Rough figures, taken from calculations and perturbed at random

| compound | symmetry | case | theory | remark | result |
|---|---|---|---|---|---|
| HfO2 | Pca21 | Ti_Hf-O_i pair | approximate HSE06 | - | -2/-3 thermodynamic level (from VBM) 3.95 eV |
| BAs | - | interstitial S atoms [0], zinc-blende | approximate r2SCAN | - | migration enthalpy (in all three dimensions) 0.84 eV |
| α-Al2O3 | - | complex of a C atom occupying an Al site and Si substituting for Al | approximate HSE06 | - | transition level above valence band (+1/0) 4.62 eV |
| InGaZnO4 | P2/m | Sn on In's site next to a vacancy of O, an ordered alloy | approximate HSE06 | - | binding energy with the Fermi level at the conduction band's bottom -0.07 eV |
| silicon | - | Pt at a Si site | approximate HSE06 | - | CBM-referenced depth of ε(+2/+1) 1.26 eV |
| C | Fd-3m | oxygen at a carbon site paired with a missing carbon atom | approximate HSE06 | - | transition level below conduction band (+1/0) 3.61 eV |
| 4H-SiC | - | B at a C site paired with Cl at a C site | approximate HSE06 | - | binding energy of the neutral pair 3.39 eV |
| rutile SnO2 | - | gallium atom occupying a tin site beside gallium substituting for tin | approximate HSE06 | - | fixed-charge binding energy for Ga_Sn(-1) + Ga_Sn(0) → Ga_Sn–Ga_Sn(-1) 0.07 eV |
| bixbyite Sc2O3 | - | first-neighbour pair formed by a single Mg atom replacing Sc and the N_O substitutional defect | approximate HSE06 | - | energy lowering upon pairing, Mg_Sc(-1) + N_O(+3) → Mg_Sc–N_O(+2) 2.22 eV |
| wurtzite BeO | - | Li atom occupying a Be site | approximate HSE06 | - | E_C − ε(+1/0) 9.71 eV |
| Hf0.5Zr0.5O2 in hafnia's polar orthorhombic form, with Hf and Zr in alternate (001) planes | - | C_O substitutional defect immediately neighbouring Y on the Zr sublattice | approximate HSE06 | - | pair binding energy at total charge +1 0.56 eV |
| wurtzite AlN | - | complex of Be at an Al site and Zr in place of one Al atom | approximate HSE06 | - | energy of the +1/0 transition above the valence band top 0.12 eV |
| β-Ga2O3 | - | Mg atom occupying a Ga site next to N replacing an O atom | approximate HSE06 | - | binding energy of the complex formed via Mg_Ga(-1) + N_O(-1) → Mg_Ga–N_O(-2) -0.86 eV |
| monoclinic ZrO2 | - | N on O's site next to Sr on Zr's site | approximate HSE06 | N_O–Sr_Zr(0) has rearranged away from the named sites; the host may rearrange around N_O–Sr_Zr(0) | thermodynamic charge transition level (0/-1) from the valence band 1.72 eV |
| rutile GeO2 | - | F_O substitutional defect as a nearest neighbour of substitutional Al on the Ge site | approximate HSE06 | - | neutral-state association energy 4.35 eV |
| zinc-blende ZnSe | - | Li on Zn's site next to a vacancy of Zn | approximate HSE06 | Li_Zn–v_Zn can rearrange into a lower defect | E_C − ε(-2/-3) 1.83 eV |